Surrogate-model predictions

We ran ML-estimated r²SCAN+rVV10 on cubic InSb(110) on top of cubic Ag₂O(110) and found that its separation work is 1.5 J m⁻². We ran ML-estimated r²SCAN+rVV10 on cubic Dy₂O₃(110) on top of cubic Gd₂O₃(110) and found that its separation work is 2.6 J m⁻². We ran ML-estimated r²SCAN+rVV10 on Ni(001) on Al-ended Ti2AlC(0001) (211 MAX structure) (remark: this method has passed no lab check, and failed one on pairs that react) and found that its ideal work of separation (W_sep) is 4.7 J m⁻². When cubic HfRu(110) on top of cubic YPt₃(100) is calculated with ML-estimated r²SCAN+rVV10, the separation work is 5 J m⁻². When orthorhombic TiSi(210) on top of orthorhombic BaBr₂(100) is calculated with ML-estimated r²SCAN+rVV10 (remark: this method failed a lab check: work of separation), the separation work is 0.6 J m⁻². When tetragonal Mo₅Si₃(100) on top of delafossite PtCoO₂(0001) is calculated with ML-estimated r²SCAN+rVV10, the separation work is 6.2 J m⁻². When hexagonal Mo₂GaC(0001) on top of α-B₆O(01-12) is calculated with ML-estimated r²SCAN+rVV10 (remark: this method failed a lab check: work of separation), the separation work is 4.1 J m⁻². When orthorhombic CaCl₂(110) on top of hexagonal SrAgP(10-10) is calculated with ML-estimated r²SCAN+rVV10, the separation work is 0.5 J m⁻². We ran ML-estimated r²SCAN+rVV10 on R-3m Y2C(0001) on P-6m2 InSe(0001) (remark: this method failed a lab check: work of separation) and found that its separation work is 1.9 J m⁻². We ran ML-estimated r²SCAN+rVV10 on hexagonal LaGa₂(0001) on top of CsCl-type NdCd(100) and found that its separation work is 2.5 J m⁻². We ran ML-estimated r²SCAN+rVV10 on hexagonal TaSi₂(10-10) on top of trigonal Pr₂O₂S(01-11) (remark: this method failed a lab check: work of separation) and found that its separation work is 1.5 J m⁻². When tetragonal Pr₂O₂Te(103) on top of orthorhombic K₂PtS₂(011) is calculated with ML-estimated r²SCAN+rVV10, the separation work is 0.5 J m⁻². When C2/m Y2Si2O7(110) on R-3m Ba2NF(01-12) is calculated with ML-estimated r²SCAN+rVV10, the separation work is 0.7 J m⁻². We ran ML-estimated r²SCAN+rVV10 on Pm-3m NiAl(110) on P2/c ScTaO4(010) (remark: this method failed a lab check: work of separation) and found that its separation work is 1.1 J m⁻². We ran ML-estimated r²SCAN+rVV10 on I4/mmm In(001) on P63/mcm Hf5Ge3(0001) and found that its separation work is 2.4 J m⁻². When hexagonal Ti(0001) on top of hexagonal Ti₂AlC(0001) is calculated with ML-estimated r²SCAN+rVV10, the separation work is 4.3 J m⁻². When tetragonal ZnF₂(100) on top of orthorhombic PbO(100) is calculated with ML-estimated r²SCAN+rVV10, the separation work is 0.3 J m⁻². When cubic CdTe(100) on top of tetragonal BaZrN₂(001) is calculated with ML-estimated r²SCAN+rVV10, the separation work is 0.8 J m⁻². When NaTl-type LiGa(111) on top of rhombohedral RbHoO₂(10-14) is calculated with ML-estimated r²SCAN+rVV10 (remark: this method failed a lab check: work of separation), the separation work is 0.9 J m⁻². We ran ML-estimated r²SCAN+rVV10 on hexagonal NiAs(10-10) on top of InSe(0001) (P6₃/mmc) (remark: this method failed a lab check: work of separation) and found that its separation work is 0.3 J m⁻². When bcc V(111) on top of cubic TaN(100) is calculated with ML-estimated r²SCAN+rVV10, the separation work is 4.5 J m⁻². We ran ML-estimated r²SCAN+rVV10 on hexagonal SrCuAs(0001) on top of tetragonal Ba₂PbO₄(112) and found that its separation work is 1.9 J m⁻². We ran ML-estimated r²SCAN+rVV10 on the Sr(111)/Al-terminated AlB₂(0001) interface (remark: this method has passed no lab check, and failed one on pairs that react) and found that its ideal work of separation (W_sep) is 1.4 J m⁻². We ran ML-estimated r²SCAN+rVV10 on tetragonal MoO₂(100) on top of monoclinic Bi₂O₃(010) (remark: this method failed a lab check: work of separation) and found that its separation work is 0.4 J m⁻².